Surrogate-model predictions

diamond, O_C-Cu_i pair by surrogate HSE06 (remark: shallow levels aren't counted) → distance of the +1/0 level below the conduction band 3.24 eV
monoclinic ZrO2, Sn_Zr-Y_Zr complex by ML-predicted HSE06 (remark: shallow levels aren't counted) → -1/-3 thermodynamic level below the CBM 0.83 eV
zinc-blende gallium antimonide [F-43m, no. 216], substitutional Y on the Ga site adjacent to an interstitial vanadium atom by surrogate hybrid DFT (HSE06) (remark: shallow levels aren't counted) → transition level below conduction band (+1/0) 0.13 eV